Estimated by a model fitted to DFT

ML-estimated HSE06 gives sulfur on the oxygen site beside lanthanum substituting for hafnium in HfZrO4 (Pc) (an ordered alloy) (remark: shallow levels aren't counted) a +7/+5 level, VBM-referenced of 0.64 eV.
estimated HSE06 predicts that Be on Hf's site next to N on O's site in m-HfO2 (remark: shallow levels aren't counted) has a ε(+5/+3) referenced to the valence band edge of 0.5 eV.